# Learned estimates of DFT results for known or invented materials (not calculations)

compound, symmetry, theory, remark, predicted band gap Eg [eV]
CdAg2SnGe9Se5S17, Pc, ML-HSE06 hybrid DFT, -, 2.43
Hf2Ta2O7, C2/m, ML-GW (G₀W₀@r²SCAN), -, 1.32
orthorhombic RhNdO3, Ibca, ML-HSE06 hybrid DFT, 4f levels left out, 1.89
monoclinic C10H11BrO3, Cc, ML-HSE06 hybrid DFT, -, 4.40
rhombohedral Fr3(B12H12)Br, R-3m, ML-HSE06 hybrid DFT, -, 5.78
monoclinic La5ZrTe5S2, P2/m, ML-HSE06 hybrid DFT, -, 0.00
tetragonal LiCu7Tl8Te16, I-4, ML-HSEsol, -, 0.00
Ca2Au7Al, P-4m2, ML-HSE06 hybrid DFT, -, 0.00
monoclinic BiNb2O7, Cc, ML-G0W0 with spin-orbit coupling, -, 2.49
rhombohedral Li12UN6, R-3, ML-HSE06 hybrid DFT, -, 2.72
orthorhombic BaCaMnSe3, Cmcm, ML-DD-r²SCANH with spin-orbit coupling, -, 3.09
Cu4SiS5, I-4, ML-HSE06 hybrid DFT, -, 0.05
tetragonal neptunium dioxide (NpO2), I4mm, ML-HSE06 hybrid DFT, -, 2.78
NaFeAsF6, C2, ML-HSE06 hybrid DFT, -, 4.15
tetragonal CaCu2O2, I4/m, ML-HSE06 hybrid DFT, -, 2.90
MgV4Br8, Pm, ML-HSE06 hybrid DFT, -, 2.99
monoclinic Na2PSeS2, C2/m, ML-DD-r²SCANH with spin-orbit coupling, -, 4.31
hexagonal Ba3WN4, P6_3/m, ML-HSEsol, -, 2.81
monoclinic C8H10SnN2O7, C2/c, ML-HSE06 hybrid DFT, -, 4.77
monoclinic ZnH14C12N4O6, P2_1, ML-HSE06 hybrid DFT, -, 4.44
triclinic SrCuSb2O5, P-1, ML-GW (G₀W₀@r²SCAN), -, 2.43
tetragonal BeMgSn2As4, I-42m, ML-GW (G₀W₀@r²SCAN), -, 1.10
tetragonal PH4GaF4, I4/mcm, ML-DD-r²SCANH with spin-orbit coupling, -, 10.10
monoclinic SrBe2BrCl5, C2/m, ML-HSE06 hybrid DFT, -, 6.67
orthorhombic NiGeO4, Pnma, ML-HSE06 hybrid DFT, -, 2.23
trigonal KNaHfCl6, P-31c, ML-HSE06 hybrid DFT, -, 5.86
CsNaCaHgF6, Pma2, ML-HSE06 hybrid DFT, -, 4.74
monoclinic TlIn3Ga8Bi4S24, C2/c, ML-HSE06 hybrid DFT, -, 2.08
monoclinic BaTiNb2O8, P2_1, ML-HSE06 hybrid DFT, -, 4.31
monoclinic Bi3ScSe6, P2_1/m, ML-HSE06 hybrid DFT, -, 1.23
orthorhombic Hg(SH)2, Fdd2, ML-HSE06 hybrid DFT, -, 2.71
cubic MnRuIrSn, F-43m, ML-HSE06 hybrid DFT, -, 0.00